# Values estimated by a neural network for real and hypothetical materials (not simulated directly)

Calculations on substitutional rhodium on the phosphorus site in tetragonal magnesium phosphide MgP2 (P4_32_12) (at the chemical potential limit most favorable to the defect) with ML-r²SCAN with HSE06 band edges (remark: further charges may be stable) yield an E_form at the VBM (q = +1) of 2.01 eV.